Please note that all values here are machine-learned estimates of the indicated method's results, not actual calculations or measurements. Some random noise has been added.

For the tantalum (110)/calcium fluoride (111) junction incorporating F at a coverage of 0.62 ML (remark: not checked against measurements), we find the ML-r²SCAN interfacial work of separation to be 0.37 J/m2.
With exchange and correlation described by ML-HSE, the pair binding energy (neutral pair from neutral constituents, positive means attraction) for the Sn_{Si}-Ba_{Si} complex in elemental silicon-I is about 0.6 eV.
This section concerns the lutetium (hcp)/silicon (100) heterointerface hosting interstitial Ti (remark: an idealized interface), whose segregation energy in ML-r²SCAN is -2.3 eV.
Applied to Li on Si's site next to interstitial Au in zinc-blende SiGe (F-43m, an ordered alloy), ML-HSE gives the pairing energy for neutral defects (> 0 is attractive) as 3.2 eV.
In this work, the pairing energy (neutral pair from neutral constituents, positive if bound) for a beryllium–scandium defect pair (Be$_{\mathrm{Si}}$–Sc$_{\mathrm{Si}}$) in Si at the ML-HSE level is 1.8 eV.
In ML-HSE, the binding energy (positive if they attract) (between neutral defects) associated with Nb on Si's site next to interstitial Cr in zinc-blende SiGe (F-43m, an ordered alloy) is 1.9 eV.
Within the ML-HSE approximation, the pair binding energy (> 0 is attractive) for neutral pair from neutral constituents for the complex formed by a Be substitutional on W and a vanadium interstitial in 2H-tungsten(IV) selenide (P6$_3$/mmc) takes the value 4.93 eV.
Going by ML-r²SCAN, the bulk-to-interface segregation energy for an interface between Pt2Ga3 and silicon (111) containing one Cu atom in an interstitial position (remark: an idealized interface) should be about -1.6 eV.
ML-r²SCAN predicts the interface segregation energy (referenced to the dopant inside the semiconductor, negative if the best interface site attracts it) for one Ru atom in an interstitial position sitting between the TaPd3 film and the germanium (111) surface (remark: an idealized interface) to be about -2.0 eV.
Using ML-HSE, we find that the association energy (energy cost of separating the pair) for neutral pair from neutral constituents for the Ruᵢ–Niᵢ complex in zinc blende cadmium telluride (F4̄3m) is 1.5 eV.
For a H–Co defect pair (HAs–CoGa) in cubic gallium(III) arsenide, the ML-HSE binding energy (positive if they attract) (between neutral defects) is 1.4 eV.
The table lists the ML-HSE binding energy (positive if they attract) (between neutral defects) for a barium–copper defect pair (BaSi–CuSi) in zincblende SiGe (an ordered alloy) as about 0.9 eV.
